Machine-learning estimates, not calculations

Compound  Space group  Case  Functional  Result
Cu₂O  Pn-3m, no. 224  magnesium–scandium defect pair (MgCu–ScCu)  ML-estimated hybrid DFT (HSE06)  E_bind (isolated defects minus complex) for EF at the CBM -0.01 eV
c-In₂O₃  -  niobium–zinc defect pair (NbIn–ZnIn)  surrogate hybrid DFT (HSE06)  E_bind (isolated defects minus complex) for Nb_In²⁺ + Zn_In⁻ ⇌ (Nb_In–Zn_In)⁺ 1 eV
monoclinic HfO₂  -  phosphorus–lithium defect pair (P_Hf–Liᵢ)  surrogate hybrid DFT (HSE06)  E_bind (isolated defects minus complex) for EF at the CBM 1.39 eV
diamond cubic Si  -  potassium–magnesium defect pair (KSi–MgSi)  ML-estimated hybrid DFT (HSE06)  E_bind (isolated defects minus complex) for neutral pair from neutral constituents 2.78 eV
4H-SiC  -  oxygen–scandium defect pair (OC–ScSi)  ML-hybrid DFT (HSE06)  E_bind (isolated defects minus complex) for O_C⁰ + Sc_Si⁻ ⇌ (O_C–Sc_Si)⁻ 1.57 eV
monoclinic ZrO₂  -  indium–strontium defect pair (InZr–SrZr)  ML-hybrid DFT (HSE06)  E_bind (isolated defects minus complex) for In_Zr⁰ + Sr_Zr⁰ ⇌ (In_Zr–Sr_Zr)⁰ 0.85 eV
θ-Al2O3  C2/m  La on Al's site next to Ti on Al's site  ML-predicted hybrid DFT (HSE06)  E_bind (isolated defects minus complex) for neutral pair from neutral constituents 0.14 eV
InGaZnO₄  P2/m, no. 10  tungsten replacing indium adjacent to the vanadium interstitial, ordered arrangement of the alloy atoms  ML-hybrid DFT (HSE06)  E_bind (isolated defects minus complex) for neutral pair from neutral constituents 0.9 eV
alpha-quartz SiO2  P3221  Br on O's site next to Zr on Si's site  ML-hybrid DFT (HSE06)  E_bind (isolated defects minus complex) for neutral pair from neutral constituents 0.83 eV
diamond-cubic Ge  Fd-3m, no. 227  arsenic–potassium defect pair (As_Ge–Kᵢ)  ML-hybrid DFT (HSE06)  E_bind (isolated defects minus complex) for As_Ge⁺ + Kᵢ⁺ + 2 e⁻ ⇌ (As_Ge–Kᵢ)⁰ 0.11 eV